| Compound | Method | Remark | Electron Schottky barrier [eV] |
|---|---|---|---|
| Hf2Ga3/Si(110) interface, with Li segregated at the interface | ML-r2SCAN with HSE06 band edges | this method failed a lab check | 0.34 |
| Cu2Sb/InGaP2(001) interface | ML-r2SCAN with HSE06 band edges | this method failed a lab check | 0.91 |
| RhSn2/InP(110) interface | ML-r2SCAN with HSE06 band edges | this method failed a lab check | 0.39 |
| ZrCr2/CdSe(000-1) interface | ML-r2SCAN with HSE06 band edges | this method failed a lab check | 0.09 |
| MgB2/c-BN(110) interface | ML-r2SCAN with HSE06 band edges | this method failed a lab check | 2.59 |
| La3Sn7/6H-SiC(000-1) interface | ML-r2SCAN with HSE06 band edges | this method failed a lab check | 2.22 |
| Fe3Pt on c-BN(001) | ML-r2SCAN with HSE06 band edges | this method failed a lab check | 3.41 |
| TiSi2/O-terminated diamond(111) interface | ML-r2SCAN with HSE06 band edges | this method failed a lab check | 3.19 |
| MgRh/ZnO(000-1) interface | ML-r2SCAN with HSE06 band edges | this method failed a lab check | 0.10 |
| Dy/c-BN(110) interface | ML-r2SCAN with HSE06 band edges | this method failed a lab check; 4f levels left out | 2.99 |
| Zr3Au/AlN(10-10) interface | ML-r2SCAN with HSE06 band edges | this method failed a lab check | 2.43 |
| LaPb3 on GaN(000-1) | ML-r2SCAN with HSE06 band edges | this method failed a lab check | 1.22 |